The (10-12) surface of Zr7Fe8CoIr7 [P-31m] was studied in ML-RPBE, where its DFT-RPBE CH₃ adsorption energy equals 0.14 eV.